Wherever a method is named below, the value is a machine-learned estimate of what it would give, not a calculation or measurement. Some random noise has been added.

The ML-estimated HSE data give the interstitial detachment energy (cost of moving the added interstitial far from the cluster, all species neutral) for interstitial Ag added to a single In4V defect in α-germanium as 1.55 eV.
In the ML-estimated HSE description of F on Ge's site next to F on Ge's site in diamond-cubic Ge (Fd-3m), the complex binding energy (energy released on pairing) for neutral pair from neutral constituents is about 1.8 eV.
The table lists the ML-estimated HSE association energy for neutral pair from neutral constituents (positive = bound) for the Cr_i–Pt_i center in α-germanium as about 1.17 eV.
ML-estimated HSE predicts the interstitial binding energy (relative to the existing neutral cluster and a distant neutral interstitial, positive if bound) for a complex of one vacancy and four As on adjoining lattice sites in diamond cubic silicon after capturing interstitial Mn to be 1.52 eV.
Evaluating the binding energy for neutral pair from neutral constituents (energy released on pairing) for interstitial Sc next to interstitial vanadium in diamond cubic Si (Fd-3m) with ML-estimated HSE gives about 1.4 eV.
The value we adopt for the ML-estimated HSE stepwise interstitial binding energy of the complex formed when interstitial N joins the Se3V complex in diamond cubic Si (Fd-3m) (remark: all defects neutral) is 1.8 eV.
When a Ni substitutional on Si paired with a H interstitial in zinc-blende SiGe (F$\bar{4}$3m, atomically ordered alloy) is treated with ML-estimated HSE, the pairing energy (isolated defects minus complex) for neutral pair from neutral constituents is 2.11 eV.
Evaluating the incremental binding energy (separate cluster and interstitial minus the combined complex, all neutral) for interstitial Ni added to the dopant-decorated vacancy AlV in diamond cubic Si (Fd-3m) with ML-estimated HSE gives 2.5 eV.
The value we adopt for the ML-estimated HSE total association energy (energy released when the vacancy and all dopants come together, all species neutral) of a vacancy with one S and three P on neighbouring lattice sites in diamond-cubic Ge is 6.2 eV.
For the binding energy (positive if they attract) (between neutral defects) for a complex of interstitial N and an Ag substitutional (N_i–Ag_Ge) in Ge, the ML-estimated HSE value is 1.4 eV.
Going by ML-estimated HSE, the binding energy (positive if they attract) (between neutral defects) for the carbon-aluminum pair (C_Si–Al_Ge) in zinc-blende SiGe (an ordered alloy) should be 0.7 eV.
ML-estimated HSE binding energy E_b (positive if bound) for neutral pair from neutral constituents for the Li_Ge–Cr_Ge complex in zinc-blende Si0.5Ge0.5 (F-43m, an ordered alloy): 0.85 eV.
For a pair made of an interstitial cobalt atom and an indium atom occupying a silicon lattice site in zinc blende SiGe (an ordered alloy), the pair binding energy (energy released on pairing) for neutral defects expected from ML-estimated HSE is 1.01 eV.
The ML-estimated HSE prediction for the full dissociation energy (cost of separating the cluster into a vacancy and individual dopants, all neutral) of a vacancy decorated with two Ga and one As on adjacent substitutional sites in diamond-cubic germanium (Fd-3m) is 2.6 eV.
The interstitial trapping energy that ML-estimated HSE assigns to a single F interstitial attached to the Se3V cluster in diamond-cubic Ge (Fd-3m, no. 227) (remark: all defects neutral) is about 1.71 eV.
